| Compound | Space group | Functional | Highest polar longitudinal frequency [cm-1] |
|---|---|---|---|
| ZrP₂S₇ | Fddd | ML-r2SCAN and r2SCAN+rVV10 | 641 |
| Pu2Hf3Ti3Te8O8 | P213 | ML-r2SCAN | 699 |
| ZnCdGe2As4 | I-4 | ML-r2SCAN and r2SCAN+rVV10 | 280 |
| In₃Al₃Ho₂C₆ | P6₃/mmc | ML-r2SCAN | 816 |
| Bi₂Pb₂S₅ | P3̄m1 | ML-r2SCAN and r2SCAN+rVV10 | 263 |
| CaAg2Se2 | R-3c | ML-r2SCAN+rVV10 and r2SCAN | 237 |
| AsOF | P2₁ | ML-r2SCAN+rVV10 and r2SCAN | 842 |
| V₂Zn₂O₇ | C2/m | ML-r2SCAN | 1011 |
| SnMn₂NiO₆ | R3 | ML-r2SCAN+U and HSE06 | 651 |
| NaUO2(AsO4) | P-1 | ML-r2SCAN | 984 |
| Tl₄O₃ | P2₁/m | ML-r2SCAN+rVV10 and r2SCAN | 446 |
| soddyite (U₂SiO₈·2H₂O) | - | ML-r2SCAN and HSE06 | 3768 |
| Ti₃Zr₃Ba₄S₁₆ | C2/m | ML-r2SCAN+rVV10 and r2SCAN | 422 |
| SeS₂ | C2 | ML-r2SCAN+rVV10 and r2SCAN | 439 |
| GdCsS₂O₈ | P2/c | ML-r2SCAN and HSE06 | 1301 |
| Yb2Ge2O7 | Fd-3m | ML-r2SCAN and HSE06 | 739 |
| YLiBaCs₄I₁₀ | Pm | ML-r2SCAN+rVV10 and r2SCAN | 250 |
| Rb4OI2 | I4/mmm | ML-r2SCAN and r2SCAN+rVV10 | 295 |
| Ba2CuTeO6 | I4/mmm | ML-r2SCAN and HSE06 | 717 |
| Cr₃MnLi₄O₈ | C2/m | ML-r2SCAN+U and PBEsol+U | 710 |
| ZnAg₂Br₄ | Pnma | ML-r2SCAN+rVV10 and r2SCAN | 232 |
| BiHg₃S₄Br | P6₃mc | ML-r2SCAN and r2SCAN+rVV10 | 323 |
| PtTl₂Cl₄ | P4/mmm | ML-r2SCAN and r2SCAN+rVV10 | 315 |
| K₅Se₃ | I4/m | ML-r2SCAN+rVV10 and r2SCAN | 195 |
| CaAuO2 | P21/m | ML-r2SCAN | 651 |
| Ru₂Y₂O₇ pyrochlore | - | ML-PBEsol+U | 685 |
| CrNbZn₂O₆ | I4/mmm | ML-r2SCAN+U and HSE06 | 828 |
| Mg₃Se₂Te | Cc | ML-r2SCAN and r2SCAN+rVV10 | 330 |
| Sn₂GaV₂AlO₁₀ | P1̄ | ML-r2SCAN+U and HSE06 | 827 |
| HgBaCsF₆ | Imma | ML-r2SCAN and HSE06 | 479 |
| ZrHf₂Mg₃N₆ | C2/m | ML-r2SCAN | 679 |
| ordered Mg₀.₆₂₅Zn₀.₃₇₅Se₂ | Pm | ML-r2SCAN | 310 |